At the ML-r2SCAN meta-GGA level, Ta12Mn11In2Ni14As (Immm, #71) shows a highest plasma frequency ωp in any direction of 2.51 eV.
At the ML-r2SCAN meta-GGA level, Sr2LaHfAl3Ge2 (P-1, #2) shows a highest plasma frequency ωp in any direction of 2.57 eV.